Surrogate-model predictions

Within ML-r2SCAN+rVV10, ScNi2 (111) grown on Ac2O3 (0001) (remark: this method failed a lab check: work of separation) is found to have an ideal work of separation of 1.6 J m-2.
Al (100) grown on AgAlSe2 (110) was studied in ML-r2SCAN+rVV10 (remark: this method failed a lab check: work of separation), where its ideal work of separation equals 0.7 J m-2.
Na (100) grown on MoSe2 (0001) was studied in ML-r2SCAN+rVV10 (remark: this method failed a lab check: work of separation), where its ideal work of separation equals 0.7 J m-2.
Within ML-r2SCAN+rVV10, R-3m CdCl2(0001) on P42/mnm MnF2(110) is found to have an ideal work of separation of 0.2 J m-2.
YRh2 (111) grown on ZrTe2 (0001) was studied in ML-r2SCAN+rVV10, where its ideal work of separation equals 1.7 J m-2.
Al (110) grown on VB (010) was studied in ML-r2SCAN+rVV10, where its ideal work of separation equals 4 J m-2.
Within ML-r2SCAN+rVV10, a film of CoAl (110) on V-ended A15-type V3Si (001) (remark: this method has passed no lab check, and failed one on pairs that react) is found to have an ideal work of separation of 3.7 J m-2.
Within ML-r2SCAN+rVV10, P41212 SiO2(001) on Pm-3m Ca3BiN(100) is found to have an ideal work of separation of 3.2 J m-2.
Cs (110) grown on TiW (100) [bcc (100)] was studied in ML-r2SCAN+rVV10, where its ideal work of separation equals 0.7 J m-2.
a film of Hf (0001) on N-ended antiperovskite-type Ti3AlN (001) was studied in ML-r2SCAN+rVV10 (remark: this method has passed no lab check, and failed one on pairs that react), where its ideal work of separation equals 3.7 J m-2.
Within ML-r2SCAN+rVV10, ZrAl3 (101) grown on ZnAs2 (010) (remark: this method failed a lab check: work of separation) is found to have an ideal work of separation of 1.9 J m-2.
Within ML-r2SCAN+rVV10, Zn (10-10) grown on CaHCl (001) (remark: this method failed a lab check: work of separation) is found to have an ideal work of separation of 0.3 J m-2.
Within ML-r2SCAN+rVV10, ThOSe (001) grown on SrTiO3 (100) is found to have an ideal work of separation of 0.6 J m-2.
SmRh (110) grown on Cs (100) was studied in ML-r2SCAN+rVV10, where its ideal work of separation equals 0.7 J m-2.
Within ML-r2SCAN+rVV10, TaP (103) grown on Ti2O3 (11-20) is found to have an ideal work of separation of 1.3 J m-2.
P4/mmm TiAl(001) on F-43m BAs(110) was studied in ML-r2SCAN+rVV10 (remark: this method failed a lab check: work of separation), where its ideal work of separation equals 3.8 J m-2.
a film of Sr (111) on rutile-type RuO2 (100) was studied in ML-r2SCAN+rVV10 (remark: this method has passed no lab check, and failed one on pairs that react), where its ideal work of separation equals 3.2 J m-2.
Rh2P (111) grown on K2PdCl4 (100) was studied in ML-r2SCAN+rVV10 (remark: this method failed a lab check: work of separation), where its ideal work of separation equals 0.5 J m-2.
Within ML-r2SCAN+rVV10, Ti5Al2C3 (0001) grown on Zr (10-11) is found to have an ideal work of separation of 3.6 J m-2.
Within ML-r2SCAN+rVV10, Pm (0001) grown on B6As (0001) (remark: this method failed a lab check: work of separation) is found to have an ideal work of separation of 3.4 J m-2.
Within ML-r2SCAN+rVV10, Au (100) grown on Ag2SeO4 (001) (remark: this method failed a lab check: work of separation) is found to have an ideal work of separation of 1 J m-2.
Within ML-r2SCAN+rVV10, CoSi2 (110) grown on Y6WO12 (10-11) (remark: this method failed a lab check: work of separation) is found to have an ideal work of separation of 1.7 J m-2.
NbRh3 (100) grown on Ti5Si3 (0001) was studied in ML-r2SCAN+rVV10, where its ideal work of separation equals 4.7 J m-2.
Within ML-r2SCAN+rVV10, AgGaS2 (101) grown on Se (10-10) is found to have an ideal work of separation of 0.4 J m-2.